Cd2SmNbO6 in P21/c (at 300 K) was studied in ML-r2SCAN meta-GGA, where its lattice thermal conductivity without isotope scattering equals 1.91 W/(m K).

SrCu$_{6}$O$_{8}$ in Fm-3m was studied in ML-r2SCAN meta-GGA, where its electron-phonon resistivity at 300 K equals 38.6 μΩ·cm.

Within ML-optB86b-vdW, TiPSe in Immm is found to have a ΔE$_{f}$ of -1.02 eV per atom.

Ba$_{5}$Ir$_{4}$Mg$_{2}$ in Pbam was studied in ML-r2SCAN meta-GGA, where its estimated energy gap equals 0.00 eV.

A (100) slab of Na$_{2}$CrO(B$_{2}$O$_{7}$) in P2$_{1}$/c (from the bulk band edges) was studied in ML-r2SCAN+U, where its ionization energy equals 7.01 eV.

Within ML-HSE06 hybrid DFT, AgGdSeS in R3m is found to have a high-frequency dielectric constant ε$_{∞}$ of 6.53.

Within ML-BEEF-vdW, on RPBE's structures, the (103) surface of NdCo2As2 in I4/mmm is found to have an E$_{ads}$(H) from BEEF-vdW of 0.27 eV.

Within ML-r2SCAN meta-GGA, a neutral vacant potassium site in K$_{3}$Sc$_{3}$NpTe$_{8}$ in R-3m (under potassium-rich conditions) is found to have an E$_{form}$ of 2.83 eV.

Within ML-r2SCAN+rVV10 with HSE06 band edges, R-3c Ga2O3(0001) on Pnma LaRhO3(001) is found to have a valence-band edge of Ga$_{2}$O$_{3}$ above that of LaRhO$_{3}$ of -2.03 eV.

Within ML-RPBE, a (0001) slab of RuSi in P-6m2 is found to have a RPBE ΔE$_{ads}$(*O) of -0.18 eV.

Ce$_{3}$N$_{4}$ in R-3m was studied in ML-r2SCAN meta-GGA, where its average electron effective mass equals 16.0 mₑ.

Within an ML model of a learned potential, a-Se-Si-Sb (20 at.% Si and 7 at.% Sb, balance Se) is found to have a mass density ρ$_{m}$ of 3.68 g/cc.